Wherever a method is named below, the value is a machine-learned estimate of what it would give, not a calculation or measurement. Some random noise has been added.

The ML-predicted r2SCAN+rVV10 prediction for the interfacial work of separation of Sn(100) deposited over S impurities at 5.4e14 cm⁻² on Sc-ended aluminium diboride-type ScB2(0001) (remark: this method has passed no lab check, and failed one on pairs that react) is about 0.5 J/m2.
The short answer is that the ML-predicted r2SCAN+rVV10 relaxed work of separation (impurity left on the energetically preferred surface) for the Cd(0001)/polar orthorhombic hafnia-type ZrO2(100) junction incorporating F at 10.4 atoms per nm² (remark: this method failed a lab check: a work of adhesion's change between two substrates) is about 1.6 J/m².
Method: ML-predicted r2SCAN; property: relaxed work of separation (cost per unit area of detaching the film, with the impurity on the more favourable face); structure: the In(101)/VSi-ended A15-type V3Si(001) junction incorporating B at a dose of 6.4e14 cm^-2 (remark: not checked against measurements); value: about 1.6 J/m2.
Within the ML-predicted r2SCAN+rVV10 approximation, the work of separation (relaxed, with the impurity staying on whichever surface gives the lower energy) for Ni(001) on TiO2-ended cubic perovskite-type SrTiO3(001) with 2.6e14 atoms/cm² of H where the two meet (remark: this method failed a lab check: a work of adhesion's change between two substrates) takes the value 1.76 J/m2.
Our ML-predicted r2SCAN estimate of the work of separation (relaxed, with the impurity staying on whichever surface gives the lower energy) for Ru-ended RuSi(111) (caesium chloride structure) covered first with 1/4 ML of Mg and then with Cu(111) (remark: not checked against measurements) is about 2.4 J/m².
We report the ML-predicted r2SCAN relaxed film-substrate work of separation for Hf-ended HfB2(0001) (aluminium diboride structure) covered first with Cl at an areal density of 10.1 nm^-2 and then with Ag(111) (remark: not checked against measurements) as about 0.1 J/m2.
